Estimates from a network trained on simulations for real and hypothetical materials

We ran ML-r²SCAN+rVV10 on monoclinic C₁₆H₁₈Br₂N₂Zn [C2] and found that its mean electron effective mass is 6 electron masses.
When monoclinic Ho₃InS₆ [P2₁/m] is calculated with ML-r²SCAN+rVV10, the mean electron effective mass is 0.8 electron masses.
We ran ML-r²SCAN+rVV10 on triclinic C₂₆H₃₂N₂NiO₂Se₄ [P1̄] and found that its mean electron effective mass is 8 electron masses.
When BaFe2O2N2 [Immm] is calculated with ML-r2SCAN, the mean electron effective mass is 2.3 electron masses.
When hexagonal AuRbFr₃F₆ [P6̄2m] is calculated with ML-r²SCAN+rVV10, the mean electron effective mass is 13 electron masses.
We ran ML-r2SCAN on monoclinic PaHgF₇ [P2₁/m] and found that its mean electron effective mass is 4 electron masses.
When tetragonal FrAsP₂Se₇ [P4̄] is calculated with ML-r²SCAN+rVV10, the mean electron effective mass is 1.1 electron masses.
When tetragonal Ba₂K₂GeH₆ [P4/nmm] is calculated with ML-r2SCAN, the mean electron effective mass is 0.6 electron masses.